A fitted model's guesses for possibly hypothetical materials:

Compound & Space group & System & Theory & Result \\
\hline
Hg1 O2 Sr1 & R$\bar{3}$m & temperature: 300 K & ML-r2SCAN & lattice contribution to thermal conductivity in the isotopically pure limit 11.9 W/m·K \\
Ba2 Sc2 Se7 Si1 & P$\bar{1}$ & - & ML-r²SCAN+rVV10 & direction-averaged phonon thermal conductivity of the isotopically pure crystal at 300 K from the Boltzmann transport equation with r2SCAN 1.16 W/m·K \\
Sr3Ge2Sb4 & Pc & - & ML-r2SCAN & direction-averaged phonon thermal conductivity of the isotopically pure crystal at 300 K from the Boltzmann transport equation with r2SCAN 1.30 W/m·K \\
GdNiO3 & P63cm & at 300 K & ML-r2SCAN & lattice contribution to thermal conductivity in the isotopically pure limit 10.8 W/m·K \\
La1 S3 Sb1 & P2 & temperature: 300 & ML-r2SCAN & direction-averaged phonon thermal conductivity of the isotopically pure crystal at 300 K from the Boltzmann transport equation with r2SCAN 0.84 W/m·K \\
Al1 F6 In1 Sb1 & P312 & temperature: 300 K & ML-r²SCAN+U & lattice contribution to thermal conductivity in the isotopically pure limit 0.76 W/m·K \\
Cr3 O23 Sn3 V5 & P$\bar{3}$m1 & temperature: 300 K & ML-r²SCAN+U & lattice contribution to thermal conductivity in the isotopically pure limit 5.9 W/m·K \\
Ga1 Mg1 O4 V1 & P4$_{1}$22 & temperature: 300 K & ML-r²SCAN+U & lattice contribution to thermal conductivity in the isotopically pure limit 31.8 W/m·K \\
Al6 Cs1 N4 O4 Rb1 & C222 & - & ML-r2SCAN & direction-averaged phonon thermal conductivity of the isotopically pure crystal at 300 K from the Boltzmann transport equation with r2SCAN 10.3 W/m·K \\
H1 La1 O1 S1 & Cm & - & ML-r2SCAN & direction-averaged phonon thermal conductivity of the isotopically pure crystal at 300 K from the Boltzmann transport equation with r2SCAN 4.8 W/m·K \\
S4 Sn1 Y2 & Pnma & temperature: 300 K & ML-r²SCAN+rVV10 & lattice contribution to thermal conductivity in the isotopically pure limit 0.91 W/m·K \\
Mg2MoO4(SeO3) & P21 & at 300 K & ML-r2SCAN & lattice contribution to thermal conductivity in the isotopically pure limit 1.97 W/m·K \\
Gd(OH)3 & P63/m & at 300 K & ML-r2SCAN & lattice contribution to thermal conductivity in the isotopically pure limit 4.4 W/m·K \\
PPoO3 & C2/c & at 300 K & ML-r²SCAN+U & lattice contribution to thermal conductivity in the isotopically pure limit 1.64 W/m·K \\
Ni1 O9 S3 Sr2 & P$\bar{1}$ & temperature: 300 K & ML-r²SCAN+U & lattice contribution to thermal conductivity in the isotopically pure limit 1.44 W/m·K \\
Ba2 O24 P6 Pd3 Sr1 & R$\bar{3}$m & temperature: 300 K & ML-r2SCAN & lattice contribution to thermal conductivity in the isotopically pure limit 1.83 W/m·K \\
Ca1 Ir2 K3 Np1 O8 & P2$_{1}$ & - & ML-r2SCAN & direction-averaged phonon thermal conductivity of the isotopically pure crystal at 300 K from the Boltzmann transport equation with r2SCAN 3.7 W/m·K \\
Ga4Sb3As & P21 & at 300 K & ML-r²SCAN+rVV10 & lattice contribution to thermal conductivity in the isotopically pure limit 20.7 W/m·K \\
CdV2O6 & P-1 & at 300 K & ML-r²SCAN+U & lattice contribution to thermal conductivity in the isotopically pure limit 3.4 W/m·K \\
Ge2 O7 Y2 & P2$_{1}$2$_{1}$2$_{1}$ & temperature: 300 & ML-r2SCAN & direction-averaged phonon thermal conductivity of the isotopically pure crystal at 300 K from the Boltzmann transport equation with r2SCAN 3.5 W/m·K \\
Cd1 Mg2 S1 Te2 & Cmc2$_{1}$ & - & ML-r²SCAN+rVV10 & direction-averaged phonon thermal conductivity of the isotopically pure crystal at 300 K from the Boltzmann transport equation with r2SCAN 4.3 W/m·K \\
Ca1 F6 Mn2 & P$\bar{3}$m1 & temperature: 300 K & ML-r²SCAN+U & lattice contribution to thermal conductivity in the isotopically pure limit 3.5 W/m·K \\
AgCF5 & C2/c & at 300 K & ML-r2SCAN & lattice contribution to thermal conductivity in the isotopically pure limit 0.76 W/m·K \\
O47 Sc2 Sn1 Sr18 & Pna2$_{1}$ & temperature: 300 & ML-r2SCAN & direction-averaged phonon thermal conductivity of the isotopically pure crystal at 300 K from the Boltzmann transport equation with r2SCAN 1.60 W/m·K \\